Estimated by a model fitted to DFT

## α-quartz silica, Si–P defect pair (Si_i–P_O)
ML-predicted hybrid DFT (HSE06) results
remark: shallow levels aren't counted
(+2/+1) charge transition level above the VBM: 1.89 eV

## zinc-blende CdTe (F-43m), Fe on Cd's site next to P on Te's site
ML-predicted hybrid DFT (HSE06) results
E_bind (isolated defects minus complex) for neutral defects: 0.55 eV

## MgO (Fm-3m), vacancy of Mg next to a vacancy of O
surrogate hybrid DFT (HSE06) results
E_bind (isolated defects minus complex) for Va_Mg^0 + Va_O^+2 -> (Va_Mg–Va_O)^+2: 1.19 eV

## ordered Hf0.5Zr0.5O2 (Pc, No. 7), W–Al defect pair (W_Zr–Al_Zr), an ordered alloy
surrogate hybrid DFT (HSE06) results
remark: shallow levels aren't counted
(-2/-4) charge transition level above the VBM: 5.13 eV

## cubic scandia, Zr–Re defect pair (Zr_Sc–Re_Sc)
estimated hybrid DFT (HSE06) results
remark: shallow levels aren't counted
(+1/0) charge transition level above the VBM: 4.75 eV

## zinc-blende indium phosphide, Nb–Mg defect pair (Nb_In–Mg_In)
ML-estimated hybrid DFT (HSE06) results
E_bind (isolated defects minus complex) for Mg_In^-1 + Nb_In^+1 -> (Mg_In–Nb_In)^0: 0.31 eV

## hafnia (P21/c, No. 14), diffusion of interstitial Au, monoclinic, singly positive
ML-estimated DFT (r2SCAN) results
migration barrier: 2.14 eV

## bixbyite indium(III) oxide (Ia-3, No. 206), Ge–Cd defect pair (Ge_In–Cd_In)
estimated hybrid DFT (HSE06) results
E_bind (isolated defects minus complex) for Cd_In^-1 + Ge_In^+1 -> (Cd_In–Ge_In)^0: 0.51 eV

## calcium fluoride (Fm-3m, No. 225), diffusion of interstitial Ge, fluorite-type, doubly positive
ML-hybrid DFT (HSE06) results
migration barrier: 1.66 eV

## wurtzite gallium nitride (P63mc, No. 186), Ni–Be defect pair (Ni_i–Be_i)
estimated hybrid DFT (HSE06) results
E_bind (isolated defects minus complex) for Be_i^+2 + Ni_i^+2 -> (Be_i–Ni_i)^+4: -1.69 eV

## monoclinic zirconium dioxide (P21/c, No. 14), Zr–Ga defect pair (Zr_O–Ga_Zr)
ML-estimated hybrid DFT (HSE06) results
E_bind (isolated defects minus complex) for Ga_Zr^-1 + Zr_O^+2 -> (Ga_Zr–Zr_O)^+1: 2.69 eV

## theta-aluminum oxide, Al–Y defect pair (Al_i–Y_Al)
ML-predicted hybrid DFT (HSE06) results
E_bind (isolated defects minus complex) for EF = Ev + Eg/2: 0.46 eV

## Y2O3 (Ia-3), Co migration by the interstitial mechanism, bixbyite, charge -1
estimated DFT (r2SCAN) results
migration barrier: 1.17 eV

## hafnium silicate (I41/amd, No. 141), complex of vanadium at an interstitial site and a W dopant on a Si site
surrogate hybrid DFT (HSE06) results
remark: shallow levels aren't counted
(+3/+2) charge transition level above the VBM: 2.88 eV

## β-silicon carbide, P–Ge defect pair (P_C–Ge_C)
ML-hybrid DFT (HSE06) results
E_bind (isolated defects minus complex) for Ge_C^0 + P_C^+1 -> (Ge_C–P_C)^+1: -0.12 eV

## rutile tin dioxide (P42/mnm, No. 136), Mn–Ta defect pair (Mn_i–Ta_Sn)
ML-hybrid DFT (HSE06) results
E_bind (isolated defects minus complex) for Ta_Sn^+1 + Mn_i^+2 -> (Ta_Sn–Mn_i)^+3: -0.65 eV

## tetragonal SrTiO3 (I4/mcm), C on O's site next to Si on Sr's site
ML-hybrid DFT (HSE06) results
E_bind (isolated defects minus complex) for C_O^+4 + Si_Sr^+2 -> (C_O–Si_Sr)^+6: 1.51 eV

## sinoite (disilicon dinitride oxide), Fe–F defect pair (Fe_Si–F_O)
estimated hybrid DFT (HSE06) results
remark: shallow levels aren't counted
(-1/-3) charge transition level above the VBM: 5.45 eV

## zinc-blende gallium arsenide (F-43m, No. 216), Si–Fe defect pair (Si_Ga–Fe_Ga)
ML-hybrid DFT (HSE06) results
E_bind (isolated defects minus complex) for Fe_Ga^0 + Si_Ga^+1 -> (Fe_Ga–Si_Ga)^+1: 0.05 eV

## wurtzite aluminum nitride, complex of vanadium at an interstitial site and a vacant N site
estimated hybrid DFT (HSE06) results
remark: shallow levels aren't counted
(+2/+1) charge transition level above the VBM: 2.77 eV

## beta-Si3N4 (P63/m), Al on Si's site next to interstitial K
ML-estimated hybrid DFT (HSE06) results
remark: shallow levels aren't counted
(0/-2) charge transition level above the VBM: 5.34 eV

## beta-gallium(III) oxide, Sr–La defect pair (Sr_Ga–La_Ga)
surrogate hybrid DFT (HSE06) results
remark: shallow levels aren't counted
(0/-1) charge transition level above the VBM: 1.06 eV

## h-boron nitride (P63/mmc, No. 194), Li–Fe defect pair (Li_B–Fe_B)
ML-predicted hybrid DFT (HSE06) results
E_bind (isolated defects minus complex) for Fe_B^0 + Li_B^-2 -> (Fe_B–Li_B)^-2: 0.76 eV

## diamond-cubic germanium, K–Sn defect pair (K_i–Sn_Ge)
ML-estimated hybrid DFT (HSE06) results
E_bind (isolated defects minus complex) for n-type limit, EF = Ec: 0.06 eV

## aluminum arsenide (F-43m, No. 216), Va_As-mediated O_As diffusion, zinc-blende, net charge 0
surrogate DFT (r2SCAN) results
migration barrier: 2.56 eV

## 2H-MoS2 (P63/mmc), Be on Mo's site next to O on S's site
surrogate hybrid DFT (HSE06) results
E_bind (isolated defects minus complex) for neutral defects: 0.42 eV

## diamond cubic silicon, Na–S defect pair (Na_i–S_Si)
estimated hybrid DFT (HSE06) results
remark: shallow levels aren't counted
(+2/+1) charge transition level above the VBM: 0.09 eV

## zinc telluride (F-43m, No. 216), diffusion of interstitial W, zinc-blende, net charge +6
ML-DFT (r2SCAN) results
migration barrier: 1.91 eV

## anatase TiO2 (I41/amd), As on Ti's site next to Be on Ti's site
ML-estimated hybrid DFT (HSE06) results
E_bind (isolated defects minus complex) for EF = Ev + Eg/2: 0.44 eV

## 2H-tungsten diselenide (P63/mmc, No. 194), Te–Be defect pair (Te_Se–Be_W)
ML-estimated hybrid DFT (HSE06) results
E_bind (isolated defects minus complex) for Be_W^0 + Te_Se^0 -> (Be_W–Te_Se)^0: 0.64 eV

## rhombohedral perovskite LAO, Ca–As defect pair (Ca_Al–As_Al)
surrogate hybrid DFT (HSE06) results
remark: shallow levels aren't counted
(-1/-3) charge transition level below the CBM: 0.43 eV

## IGZO (P2/m, No. 10), Co–Re defect pair (Co_i–Re_Zn), an ordered alloy
ML-predicted hybrid DFT (HSE06) results
E_bind (isolated defects minus complex) for Re_Zn^+4 + Co_i^+2 -> (Re_Zn–Co_i)^+6: -2.19 eV